Machine-learning estimates, not calculations

crystal	space group	case	functional	result
monoclinic HfO2	P21/c	substitutional tantalum on the hafnium sublattice paired with an extra, interstitial copper atom	surrogate HSE06	binding energy with the Fermi level at mid-gap -0.05 eV
wurtzite GaN	P63mc	complex of O substituting for N and Ag substituting for Ga at nearest-neighbour separation	ML-HSE06	pair binding energy at total charge +1 0.6 eV
theta-Al2O3	-	nearest-neighbour pair of the Cl-on-O substitution and Ta on the Al sublattice	estimated HSE06	energy released by the reaction Cl_O(+1) + Ta_Al(+2) → Cl_O–Ta_Al(+3) -1.06 eV